Estimates from a network trained on simulations (not simulated directly):

La2Co17C2 (space group #12)
functional: ML-r2SCAN meta-GGA
(ρλ)_max (worst transport axis): 27 ×10⁻¹⁶ Ω m²

MnFeGa (space group #62)
functional: ML-r2SCAN meta-GGA
(ρλ)_max (worst transport axis): 21 ×10⁻¹⁶ Ω m²

Ni2Cu4GaAl (space group #123)
functional: ML-r2SCAN meta-GGA
(ρλ)_max (worst transport axis): 8 ×10⁻¹⁶ Ω m²

Li2BaMg2Ge2 (space group #166)
functional: ML-r2SCAN meta-GGA
(ρλ)_max (worst transport axis): 446 ×10⁻¹⁶ Ω m²

Sr3Mg6Si5 (space group #128)
functional: ML-r2SCAN meta-GGA
(ρλ)_max (worst transport axis): 276 ×10⁻¹⁶ Ω m²

CaSrZn2Ge2 (space group #164)
functional: ML-r2SCAN meta-GGA
(ρλ)_max (worst transport axis): 197 ×10⁻¹⁶ Ω m²

CaPt6Zn6 (space group #71)
functional: ML-r2SCAN meta-GGA
(ρλ)_max (worst transport axis): 21 ×10⁻¹⁶ Ω m²

La3Cu (space group P4/mmm)
functional: ML-r2SCAN meta-GGA
(ρλ)_max (worst transport axis): 19 ×10⁻¹⁶ Ω m²

Ag20SnSe3O16 (space group #148)
functional: ML-r2SCAN meta-GGA
(ρλ)_max (worst transport axis): 127 ×10⁻¹⁶ Ω m²

TiZnSn (space group Amm2)
functional: ML-r2SCAN meta-GGA
(ρλ)_max (worst transport axis): 23 ×10⁻¹⁶ Ω m²

Ti3IrO (space group #63)
functional: ML-r2SCAN meta-GGA
(ρλ)_max (worst transport axis): 26 ×10⁻¹⁶ Ω m²

K3GaAl8 (space group #119)
functional: ML-r2SCAN meta-GGA
(ρλ)_max (worst transport axis): 202 ×10⁻¹⁶ Ω m²

Ta3Nb13 (space group #38)
functional: ML-r2SCAN meta-GGA
(ρλ)_max (worst transport axis): 6 ×10⁻¹⁶ Ω m²

Mg2Al8Si4Ir6Rh (space group #38)
functional: ML-r2SCAN meta-GGA
(ρλ)_max (worst transport axis): 51 ×10⁻¹⁶ Ω m²

Cr2Zn3Ge (space group #25)
functional: ML-r2SCAN meta-GGA
(ρλ)_max (worst transport axis): 52 ×10⁻¹⁶ Ω m²

Ba12CoPt5 (space group C2/m)
functional: ML-r2SCAN+rVV10
(ρλ)_max (worst transport axis): 54 ×10⁻¹⁶ Ω m²

Ca2Co3IrGa4 (space group #115)
functional: ML-r2SCAN meta-GGA
(ρλ)_max (worst transport axis): 57 ×10⁻¹⁶ Ω m²

Ba2Zn4SnB3 (space group P-4m2)
functional: ML-r2SCAN meta-GGA
(ρλ)_max (worst transport axis): 50 ×10⁻¹⁶ Ω m²

LiMgPt2I8 (space group #82)
functional: ML-r2SCAN+U+rVV10
(ρλ)_max (worst transport axis): 257 ×10⁻¹⁶ Ω m²

HfPd5Si (space group #123)
functional: ML-r2SCAN meta-GGA
(ρλ)_max (worst transport axis): 38 ×10⁻¹⁶ Ω m²

CaMg4Si (space group #51)
functional: ML-r2SCAN meta-GGA
(ρλ)_max (worst transport axis): 43 ×10⁻¹⁶ Ω m²

Nd3Y4Pt3 (space group #186)
functional: ML-r2SCAN meta-GGA
(ρλ)_max (worst transport axis): 39 ×10⁻¹⁶ Ω m²

W2NiCo9 (space group #123)
functional: ML-r2SCAN meta-GGA
(ρλ)_max (worst transport axis): 31 ×10⁻¹⁶ Ω m²

Ba2B5 (space group C2/c)
functional: ML-r2SCAN meta-GGA
(ρλ)_max (worst transport axis): 77 ×10⁻¹⁶ Ω m²